Machine-learning estimates, not calculations

Q: What does surrogate DFT-HSE06 give for the H-Co pair (H_i–Co_i) in cubic diamond (carbon)?
A: The complex binding energy (Co_i^+ + H_i^- ⇌ (Co_i–H_i)^0, isolated defects minus complex) is 2.73 eV.

Q: What does estimated DFT-HSE06 give for the Na-vacancy pair (Na_i–Va_O) in baddeleyite (zirconium(IV) oxide)?
A: The complex binding energy (Va_O^- + Na_i^+ ⇌ (Va_O–Na_i)^0, isolated defects minus complex) is 0.98 eV.